Surrogate-model predictions

At the ML-predicted r2SCAN level, diffusing Ti interstitials, q = +1 in InP (zinc-blende) shows a migration barrier of 1.33 eV.
According to ML-predicted r2SCAN, interstitial Cr atoms in charge state 0 in Si (diamond-cubic) has a rate-limiting migration barrier of 0.96 eV.
At the ML-estimated r2SCAN level, the interstitial Au atom with charge +1 in Ge (diamond-cubic) shows an energy barrier for diffusion (excluding formation) of 0.19 eV.
According to ML-predicted r2SCAN, interstitially diffusing As carrying total charge 0 in WSe2 (bulk 2H) has an energy barrier for diffusion (excluding formation) of 0.9 eV.
At the ML-estimated r2SCAN level, mobile interstitial Mn, q = +2 in Al2O3 (corundum) shows a hopping barrier for long-range diffusion of 3.42 eV.
At the ML-r2SCAN level, Si atom at an interstitial site in charge state -2 in HfO2 (polar orthorhombic) shows a diffusion barrier of 0.99 eV.
According to estimated r2SCAN, the Te interstitial in the +4 charge state in TiO2 (I41/amd) (anatase) has a kinetic barrier to long-range diffusion of 1.83 eV.
At the surrogate r2SCAN level, As_C + V_C complex in charge state +1 in C (Fd-3m) (diamond-cubic) shows an activation energy for migration of 8.75 eV.
According to surrogate r2SCAN, Si_Zn + V_Zn complex, q = -2 in ZnS (F-43m) (zinc-blende) has an activation energy for migration of 1.83 eV.
At the ML-r2SCAN level, Y migration by the interstitial mechanism in CdTe (F-43m) (zinc-blende, charge +1) shows a hopping barrier for long-range diffusion of 1.06 eV.
According to estimated r2SCAN, vacancy-mediated W_Ga (V_Ga partner) carrying total charge 0 in Ga2O3 (C2/m) (β-phase) has a migration barrier of 2.97 eV.
According to estimated r2SCAN, S migration by the interstitial mechanism in YF3 (Pnma) (orthorhombic, charge 0) has a migration energy of 0.64 eV.
At the ML-r2SCAN level, the -1 state of vacancy-mediated Cu_Zn (V_Zn partner) in zinc-blende ZnSe shows a migration barrier of 1.42 eV.
At the ML-estimated HSE06 level, B_int [+1] in Cu2O (Pn-3m) (cuprite) shows an energy barrier for diffusion (excluding formation) of 1.16 eV.
At the estimated r2SCAN level, H interstitial [-1] in quartz-type GeO2 shows a diffusion barrier of 0.59 eV.
According to surrogate HSE06, Cd(i) in charge state +2 in SiC (P63mc) (4H) has a migration barrier of 1.39 eV.
According to ML-r2SCAN, scandium migration by the interstitial mechanism in SiO2 (P3221) (α-quartz, charge +3) has a migration enthalpy of 0.46 eV.
According to estimated r2SCAN, Ge in interstitial configuration in charge state -2 in hafnon, HfSiO4 has a migration barrier of 0.77 eV.
At the ML-predicted HSE06 level, Cd on the Sn site paired with a Sn vacancy in the -6 charge state in SnO2 (P42/mnm) (rutile) shows a migration barrier of 2.04 eV.
According to surrogate r2SCAN, interstitial W atoms in the 0 charge state in BeO (P63mc) (wurtzite) has a rate-limiting migration barrier of 1.6 eV.
According to surrogate r2SCAN, the +2 state of vacancy-mediated C_As (V_As partner) in AlAs (zinc-blende) has a migration enthalpy of 2.37 eV.
According to surrogate r2SCAN, diffusing Ta interstitials [+3] in HfZrO4 (Pc) (ordered ferroelectric) has a kinetic barrier to long-range diffusion of 2.18 eV.
According to ML-r2SCAN, Ru_i in charge state +4 in Y3Al5O12 (garnet) has a rate-limiting migration barrier of 1.47 eV.
At the ML-predicted HSE06 level, mobile interstitial Ga, q = -1 in ZrSiO4 (I41/amd) (zircon-type) shows a rate-limiting migration barrier of 0.48 eV.
At the estimated r2SCAN level, Mo migration by the interstitial mechanism in CaF2 (Fm-3m) (fluorite-type, charge +2) shows a long-range migration barrier of 2 eV.
According to estimated r2SCAN, vacancy-mediated Bi_Al (V_Al partner) in Al (fcc) has a migration barrier of 1.04 eV.
According to ML-predicted r2SCAN meta-GGA, interstitial vanadium diffusion in AsB (No. 216) (zinc-blende, q=+4) has a migration barrier of 2.55 eV.
At the ML-predicted r2SCAN level, interstitial Ge diffusion in ZrO2 (P42/nmc) (tetragonal, charge +4) shows a migration energy of 2.46 eV.
According to ML-estimated r2SCAN, Hf interstitial in charge state +4 in Y2O3 (Ia-3) (bixbyite) has an energy barrier for diffusion (excluding formation) of 2 eV.
At the estimated r2SCAN level, beryllium migration by the interstitial mechanism in WS2 (P63/mmc) (bulk 2H, charge +2) shows a diffusion barrier of 0.59 eV.
At the ML-predicted r2SCAN level, Se hopping via vacancies in Si2N2O (Cmc21) (orthorhombic, on N's site, paired with a vacancy of N, charge +2) shows an energy barrier for diffusion (excluding formation) of 4.49 eV.
According to ML-estimated HSE06, Mg(i) carrying total charge 0 in SiGe (ordered zinc-blende) has an energy barrier for diffusion (excluding formation) of 1.37 eV.